Machine-learning estimates, not calculations

Q: What does ML-predicted hybrid DFT (HSE06) give for interstitial sodium complexed with hafnium-site tungsten in ferroelectric orthorhombic HfO2 (remark: shallow levels aren't counted)?
A: The charge-state transition level (5-/3-) referenced to the VBM is 5.67 eV.